Estimates, from a fitted model

# ML-estimated band gap energy [electronvolts]; ML-estimated bulk modulus [GPa]; ML-estimated Debye temperature θ_D [K]; ML-estimated melting temperature T_m [kelvin]; ML-estimated average atomic volume [Å³/atom]
Sr0.23Ca0.77FeO2: 2.2 100 415 1800 13.16
KAsS2O8: 5.4 23 304 700 14.09
FeN3: 2.3 65 447 780 11.41
Al1.02In1.96Ga1.02As0.25P3.75: 2.1 77 364 1400 22.8
K0.95Rb0.05YS2: 4.0 47 325 1900 25.7
FeSbF8 (P21/m): 3.8 23 277 590 14.00
AgIn2Br7: 3.2 13 117 530 32.2
Ge0.1Pb0.83Se0.9S0.17: 0.64 34 155 1000 28.6
InP0.7Sb0.3: 0.8 62 261 1100 27.7
WZnN2: 1.3 270 467 2000 10.14
Sr3BaRuO6 (R-3c): 1.0 110 360 1900 15.20
Pt3Y3Se2NO7: 1.4 120 298 1600 15.14
BaAg2O7P2: 3.7 60 275 1200 14.23
AgGaGe0.03Si0.97S4: 3.4 46 276 1100 21.4
KCrSe2O6: 3.1 39 320 1100 14.67
MgGe4H6O6: 4.4 27 327 630 12.61